# ML estimates (not calculations)

According to ML-HSE06 with spin–orbit coupling, the junction between AlAsP (12.5% P) and GaAsSb (18.75% Sb) on GaAs(001) (remark: this method failed a lab check) has a valence band offset of AlAs0.875P0.125 with respect to GaAs0.8125Sb0.1875 of -0.96 eV.